Surrogate-model predictions

| Formula | Symmetry | Case | Functional | Migration barrier [eV] |
|---|---|---|---|---|
| orthorhombic NiSi | - | v_Si-mediated Cu_Si diffusion | estimated r2SCAN | 1.67 |
| AlAs | F-43m | F migration by the vacancy mechanism, zinc-blende, on As's site, paired with a vacancy of As, charge -1 | estimated r2SCAN | 2.51 |
| zinc-blende ZnS | - | W hopping between interstitial positions, q = +2 | ML-predicted r2SCAN | 1.11 |
| C | Fd-3m | As migration by the interstitial mechanism, diamond-cubic, charge -1 | estimated r2SCAN | 5.13 |